Surrogate-model predictions

When C2/c Ta6S(001) on P42/n Nb3Si(110) is calculated with ML-predicted r2SCAN+rVV10, the W_sep is 5.43 J m⁻².

We ran ML-predicted r2SCAN+rVV10 on P-3m1 Ba5Ta4O15(0001) on P63/mmc K3P(10-10) and found that its W_sep is 1 J m⁻².

When a Cmcm ScSi(010)/Pmmn Ag₃Sn(001) stack is calculated with ML-predicted r2SCAN+rVV10, the W_sep is 1.72 J m⁻².

When a C2/c LaNbO₄(010)/Pna2₁ ZnGeN₂(010) stack is calculated with ML-predicted r2SCAN+rVV10, the W_sep is 2.03 J m⁻².

We ran ML-predicted r2SCAN+rVV10 on a Fm3̄m Rb₂S(111)/Fm3̄m Li₃Sb(111) stack and found that its W_sep is 0.46 J m⁻².

When P21212 Pd7Se4(110) on Pmn21 WTe2(001) is calculated with ML-predicted r2SCAN+rVV10, the W_sep is 0.94 J m⁻².

When Pnma CoB(210) on Pm-3m LaSn3(110) is calculated with ML-predicted r2SCAN+rVV10, the W_sep is 2.27 J m⁻².

When an Y(0001) coating on Ti-ended Ti₂AlN(0001) is calculated with ML-predicted r2SCAN+rVV10 (remark: this method has passed no lab check, and failed one on pairs that react), the W_sep is 3.31 J m⁻².

When P6/mmm SrAg5(10-10) on I41/amd WB(001) is calculated with ML-predicted r2SCAN+rVV10, the W_sep is 2.24 J m⁻².

We ran ML-predicted r2SCAN+rVV10 on an I4/mmm NbPd₃(001)/Pm3̄m PbTiO₃(100) stack (remark: this method failed a lab check: work of separation) and found that its W_sep is 2.78 J m⁻².

When a Pm3̄m ScPt₃(100)/F4̄3m InAs(100) stack is calculated with ML-predicted r2SCAN+rVV10 (remark: this method failed a lab check: work of separation), the W_sep is 3.04 J m⁻².

When a P4/nmm InBi(001)/Ia3̄ In₂O₃(100) stack is calculated with ML-predicted r2SCAN+rVV10 (remark: this method failed a lab check: work of separation), the W_sep is 0.97 J m⁻².

We ran ML-predicted r2SCAN+rVV10 on P-3m1 Mg3Sb2(0001) on Pnma Sn2S3(001) and found that its W_sep is 0.67 J m⁻².

When a Cu(001) coating on SrMoO₄(112) is calculated with ML-predicted r2SCAN+rVV10 (remark: this method failed a lab check: a work of adhesion's change between two substrates), the W_sep is 0.83 J m⁻².

We ran ML-predicted r2SCAN+rVV10 on an Im3̄m Ta(110)/Pnma MoGe₂(001) stack and found that its W_sep is 4.29 J m⁻².

When Pm-3m VTc(111) on P-6m2 TaN(10-10) is calculated with ML-predicted r2SCAN+rVV10, the W_sep is 3.21 J m⁻².

When a Pmn2₁ Cu₃PSe₄(010)/P6₃mc ZnS(101̄0) [4H polytype] stack is calculated with ML-predicted r2SCAN+rVV10, the W_sep is 0.55 J m⁻².

When a Fm3̄m LaN(100)/I4̄ Cu₂ZnSnS₄(100) stack is calculated with ML-predicted r2SCAN+rVV10, the W_sep is 1.05 J m⁻².

When a CuPd(110) coating on NiGe(210) is calculated with ML-predicted r2SCAN+rVV10 (remark: this method has passed no lab check, and failed one on pairs that react), the W_sep is 2.96 J m⁻².

When an I4̄ Zr₃Te(100)/Pm3̄m PdCu₃(100) stack is calculated with ML-predicted r2SCAN+rVV10, the W_sep is 3.04 J m⁻².

When an I4/m Ti₄O₅(001)/I4₁/amd Mo₂N(001) stack is calculated with ML-predicted r2SCAN+rVV10, the W_sep is 3.53 J m⁻².

We ran ML-predicted r2SCAN+rVV10 on a P6̄m2 MoP(101̄0)/R3̄c AlF₃(011̄2) stack (remark: this method failed a lab check: work of separation) and found that its W_sep is 0.28 J m⁻².

When a Fm3̄m RbCl(100)/Fm3̄m MgO(100) stack is calculated with ML-predicted r2SCAN+rVV10, the W_sep is 0.3 J m⁻².

We ran ML-predicted r2SCAN+rVV10 on an I23 Bi₁₂GeO₂₀(110)/P4₂/nmc ZrO₂(100) stack and found that its W_sep is 1.38 J m⁻².

When a Fm3̄m YB₁₂(110)/F4̄3m ZnS(110) stack is calculated with ML-predicted r2SCAN+rVV10 (remark: this method failed a lab check: work of separation), the W_sep is 1.71 J m⁻².

When a Fm3̄m Co(111)/F4̄3m ScNiSb(110) stack is calculated with ML-predicted r2SCAN+rVV10 (remark: this method failed a lab check: work of separation), the W_sep is 2.9 J m⁻².

We ran ML-predicted r2SCAN+rVV10 on P-3m1 MgBr2(0001) on I-42d CuGaSe2(101) and found that its W_sep is 0.15 J m⁻².

We ran ML-predicted r2SCAN+rVV10 on P63/mmc C(0001) on Cmc21 Ag5SbS4(110) (remark: this method failed a lab check: work of separation) and found that its W_sep is 0.3 J m⁻².

We ran ML-predicted r2SCAN+rVV10 on a Pnma BiCuS₂(100)/R3̄m GaGeTe(0001) stack and found that its W_sep is 0.32 J m⁻².

We ran ML-predicted r2SCAN+rVV10 on a Cmcm BaPd(010)/Pm3̄m ScPt(110) stack and found that its W_sep is 1.38 J m⁻².

When a R3̄m HgIn(011̄2)/Fm3̄m ZrC(100) stack is calculated with ML-predicted r2SCAN+rVV10, the W_sep is 1.43 J m⁻².

We ran ML-predicted r2SCAN+rVV10 on Fd-3m LaRu2(110) on Pm-3m HfRu(110) and found that its W_sep is 3.89 J m⁻².